amorphous MgO–SiO2 (54 mol% MgO, 46 mol% SiO2) was studied in ML-r2SCAN meta-GGA (remark: a learned potential made the glass), where its formation energy E_f equals -2.93 eV/atom. Hg0.6875Zn0.1875Cd0.125Te/Hg0.625Cd0.375S0.0625Te0.9375 on ZnTe(001) was studied in ML-HSE06 + SOC (remark: this method failed a lab check), where its valence band offset (Hg0.6875Zn0.1875Cd0.125Te relative to Hg0.625Cd0.375S0.0625Te0.9375) equals 0.02 eV. Within ML-r2SCAN meta-GGA, the (11-20) surface of Th2AsON (P3m1) (from the bulk band edges) is found to have a valence band maximum below the vacuum level of 3.64 eV. Within ML-HSE06 hybrid DFT, KCa(NH2)3 (P21/c) is found to have an optical permittivity ε_opt of 2.59. Tl3Fe2F7 (C2) was studied in ML-r2SCAN+U, where its heat of formation equals -2.22 eV/atom. CuZnGa2Te2Se2 (001) (C2) was studied in ML-r2SCAN+rVV10, where its E_surf equals 0.55 J/m^2. Within ML-r2SCAN meta-GGA, NiCoSe4 (P2/m) is found to have a bulk elastic modulus of 55 GPa. Within ML-HSE06 hybrid DFT, C9H9N3O6RbS2V (P-1) is found to have an estimated band gap of 2.78 eV. Within ML-r2SCAN meta-GGA, a neutral vacant oxygen site (Va_O) in Y3Fe2Co3O12 (Ia-3d) (O-rich regime) is found to have a defect formation energy of 3.90 eV. Within ML-r2SCAN+rVV10, Ba2CeSn3 (Cm) is found to have a bulk elastic modulus of 36.9 GPa. the interface of In0.5625Ga0.4375P0.9375Sb0.0625 with In0.25Al0.75As0.4375Sb0.5625 (substrate: In0.125Ga0.875As(001)) was studied in ML-HSE06 + SOC (remark: this method failed a lab check), where its conduction band offset (In0.25Al0.75As0.4375Sb0.5625 relative to In0.5625Ga0.4375P0.9375Sb0.0625) equals 0.17 eV. Cr2SnSe5 (Cmc21) was studied in ML-r2SCAN+U+rVV10, where its estimated band gap equals 0.36 eV. Within ML-r2SCAN+rVV10, amorphous B29C71 (at.%, ρ = 2.356 g/cm³) (remark: a learned potential made the glass) is found to have an E of 303 GPa. Within ML-r2SCAN meta-GGA, TiMnCoGe (F-43m) is found to have a heat of formation of -0.32 eV/atom. eringaite (Ca3Sc2Si3O12) was studied in ML-r2SCAN meta-GGA (remark: without LO-TO splitting), where its maximum zone-center phonon frequency (no LO-TO splitting) equals 979 cm^-1. Ba0.5Sr0.5Sn0.25Ge0.75O3/YScO3 on CaZr0.25Hf0.75O3(001) was studied in an ML model of a dielectric-dependent hybrid + SOC (remark: this method failed a lab check), where its valence band offset (Ba0.5Sr0.5Sn0.25Ge0.75O3 relative to YScO3) equals -0.11 eV.